crystal, symmetry, method, reflectance at 633 nm [%]
Sc6Bi2TeSe3, C2/m, ML-r2SCAN+rVV10, 36.4
Ca7Ge14B2Ir35C7, Pbam, ML-r²SCAN, 49.3
Y2Co3Mo, P63/mmc, ML-r²SCAN, 59.0
LaY5Mg6TaFe, P4/mbm, ML-r²SCAN, 58.6
NbCuB, Cmcm, ML-r²SCAN, 51.6
In7Si2Pd, P-31m, ML-r²SCAN, 73.3
MgTa2Ru5B2, P4/mbm, ML-r²SCAN, 51.5
PdAg3Sn6, Pmmm, ML-r²SCAN, 75.3